1. monolayer PdSe2 on Td-WTe2: ML-r²SCAN+rVV10 with HSE06 band edges (remark: this method failed a lab check) n-type Schottky barrier 1.1 eV
2. Na(110)/B-ended MgB2(0001) (aluminium diboride structure): ML-r²SCAN+rVV10 (remark: this method failed a lab check) ideal work of separation (W_sep) 2.3 J m⁻²
3. Ag(XeF2)2(PF6) (I4/mcm): ML-r²SCAN+rVV10 hole effective mass mh* 2.3 m_e
4. ZnS (zinc(II) sulfide) (Fm-3m), (111) facet, from the bulk band edges: ML-HSE06 ionisation energy 6.8 eV